Surrogate-model predictions

formula & functional & remark & interface separation energy [J m-2] \\
\hline
Al (110)/Li$_2$S (110) & ML-estimated r2SCAN+rVV10 & this method failed a lab check: work of separation & 0.85 \\
Ta$_2$Ni (110)/VTc (110) & ML-estimated r2SCAN+rVV10 & - & 5.31 \\